Estimates for ideal, clean interfaces

Fd-3m LaNi2(111) on C2/m In2Ge2O7(010); ML-estimated r²SCAN+rVV10 (remark: this method failed a lab check: work of separation); work of interfacial separation: 2.71 J/m^2